Approximate values from a learned model for possibly hypothetical materials (not first-principles results):

monoclinic BiSc11Sr2S10O10 (P2_1, #4); ML-r2SCAN meta-GGA; electron band mass 2.19 mₑ
ZrSiSe/1L-PdSe2 contact; ML-r2SCAN+rVV10; unrelaxed separation energy per unit area 0.27 J m⁻²
AlY4Zn5 (P4/mmm); ML-r2SCAN meta-GGA; modulus of rigidity 39.5 GPa
cubic CrCsRb2Cl6 (Fm-3m, #225); ML-HSE06 hybrid DFT; predicted band gap 4.13 eV
TaN(110)/1L-InSe contact; ML-r2SCAN+rVV10; unrelaxed separation energy per unit area 4.00 J m⁻²
rhombohedral InCa3 (R-3m, #166), (0001)-oriented surface; ML-RPBE; adsorption energy of atomic hydrogen at the GGA-RPBE level -0.64 eV
tetragonal Ga2RhRu (P4/mmm, #123); ML-r2SCAN meta-GGA; Drude plasma energy ħΩ_p 5.83 eV
tetragonal TaGe9 (I-4, #82), (100)-oriented surface; ML-RPBE; adsorption energy of atomic oxygen at the GGA-RPBE level -0.56 eV
rhombohedral ordered InSb0.5P0.5 (R3m, #160); ML-r2SCAN, quasi-harmonic to first order; mean linear thermal expansion coefficient at room temperature from r2SCAN 5.7 ppm/K
tetragonal ordered Hg0.5Zn0.5Se (P-4m2, #115), interstitial Zn (Zn_i) diffusion, ion charge: 2, path: the easiest; ML-r2SCAN+rVV10 on a learned potential's paths; activation energy for migration 0.58 eV
GaN(000-1) covered by SrGe; ML-r2SCAN meta-GGA; interface energy 1.18 J m⁻²
amorphous Al19.5Sc9.5Ge9.2O61.8; ML-r2SCAN with HSE06's shift (remark: a learned potential made the glass; this method failed a lab check); predicted Tauc optical gap 5.27 eV
cubic ordered W0.5Mo0.5O3 (Fm-3m, #225); ML-DFT (PBEsol); E_f -2.02 eV/atom
orthorhombic MgCs2B2HF9 (Immm, #71); ML-r2SCAN meta-GGA; electron band mass 0.65 mₑ
In(101) deposited on MoSi2(001); ML-r2SCAN+rVV10 (remark: this method failed a lab check); ideal work of separation (W_sep) 1.68 J m⁻²
tetragonal Sr2TePt4As3 (P-4m2, #115); ML-r2SCAN meta-GGA; Drude plasma energy ħΩ_p 3.84 eV